FePd$_{3}$ intermetallic [Pm$\bar{3}$n, No. 223], (3 2 1) slab by ML-r²SCAN+rVV10 → E$_{surf}$ 2.09 J/m²